Surrogate-model predictions

formula & symmetry & case & method & remark & result \\
\hline
cubic ZnS & - & defect pair of a Hf substitutional on Zn and the H interstitial (Hf$_{Zn}$–H$_{i}$) & ML-hybrid DFT (HSE06) & - & pair binding energy for Hf$_{Zn}$[2+] + H$_{i}$[1-] -> (Hf$_{Zn}$–H$_{i}$)[1+] (energy released on pairing) 1.72 eV \\
beta-Ga$_2$O$_3$ & - & defect pair of a Si substitutional on Ga and the Cr interstitial (Si$_{Ga}$–Cr$_{i}$) & ML-hybrid DFT (HSE06) & shallow levels aren't counted & (3+/2+) thermodynamic transition level above the valence band edge 2.49 eV \\
alpha-quartz SiO$_2$ & - & defect pair of a Hf substitutional on Si and a Zn substitutional on Si (HfSi–ZnSi) & surrogate hybrid DFT (HSE06) & shallow levels aren't counted & (1-/2-) thermodynamic transition level above the valence band edge 3.13 eV \\
zinc-blende CdTe & F-43m & Br on Te's site next to Sr on Cd's site & ML-predicted hybrid DFT (HSE06) & - & pair binding energy for Br$_{Te}$[1+] + Sr$_{Cd}$[0] -> (Br$_{Te}$–Sr$_{Cd}$)[1+] (energy released on pairing) 0.34 eV \\
hafnium oxide (HfO$_2$) & Pca2$_1$, No. 29 & defect pair of an As substitutional on Hf and the vanadium interstitial & ML-predicted hybrid DFT (HSE06) & shallow levels aren't counted & (3-/4-) thermodynamic transition level above the valence band edge 5.39 eV \\
2H-AlN & - & defect pair of a P substitutional on Al and a Sn substitutional on Al (PAl–SnAl) & ML-estimated hybrid DFT (HSE06) & - & pair binding energy for neutral defects (energy released on pairing) 1.02 eV \\
ZB GaAs & - & defect pair of antisite As on the Ga sublattice and a Cl substitutional on As (AsGa–ClAs) & ML-estimated hybrid DFT (HSE06) & - & pair binding energy for As$_{Ga}$[0] + Cl$_{As}$[1+] -> (As$_{Ga}$–Cl$_{As}$)[1+] (energy released on pairing) 1.37 eV \\
alpha-Al$_2$O$_3$ & R$\bar{3}$c, No. 167 & defect pair of a Mo substitutional on Al and the Cl interstitial (Mo$_{Al}$–Cl$_{i}$) & estimated hybrid DFT (HSE06) & - & pair binding energy for Mo$_{Al}$[2-] + Cl$_{i}$[1-] -> (Mo$_{Al}$–Cl$_{i}$)[3-] (energy released on pairing) 0.37 eV \\
h-BN & - & defect pair of an In substitutional on B and the B vacancy (InB–VB) & surrogate hybrid DFT (HSE06) & shallow levels aren't counted & (1-/2-) thermodynamic transition level above the valence band edge 3.76 eV \\
ordered zinc-blende InGaAs$_2$ & P$\bar{4}$m2, No. 115 & diffusion of interstitial B, charge state -1 & ML-DFT (r2SCAN) & - & migration barrier 0.99 eV \\
zinc-blende AlAs & - & defect pair of a Se substitutional on As and a Sn substitutional on Al (SeAs–SnAl) & surrogate hybrid DFT (HSE06) & - & pair binding energy for Se$_{As}$[1+] + Sn$_{Al}$[1+] + 2 e⁻ -> (Se$_{As}$–Sn$_{Al}$)[0] (energy released on pairing) 0.33 eV \\
rutile TiO$_2$ & - & defect pair of a C substitutional on Ti and a Ca substitutional on Ti (CTi–CaTi) & surrogate hybrid DFT (HSE06) & - & pair binding energy for Fermi level in the middle of the gap (energy released on pairing) 0.55 eV \\
2H-WSe$_2$ & - & defect pair of an In substitutional on W and a Nb substitutional on W (InW–NbW) & ML-predicted hybrid DFT (HSE06) & shallow levels aren't counted & (1-/2-) thermodynamic transition level above the valence band edge 0.68 eV \\
4H-SiC & P6$_3$mc, No. 186 & defect pair of a Bi substitutional on C and antisite C on the Si sublattice (BiC–CSi) & surrogate hybrid DFT (HSE06) & shallow levels aren't counted & (0/1-) thermodynamic transition level above the valence band edge 2.51 eV \\
wurtzite GaN & P63mc & Sc on Ga's site next to interstitial Cu & ML-estimated hybrid DFT (HSE06) & shallow levels aren't counted & (1+/1-) thermodynamic transition level above the valence band edge 3.08 eV \\
2H-MoS$_2$ & - & defect pair of a W substitutional on Mo and a Zn substitutional on Mo (WMo–ZnMo) & surrogate hybrid DFT (HSE06) & - & pair binding energy for neutral defects (energy released on pairing) -0.02 eV \\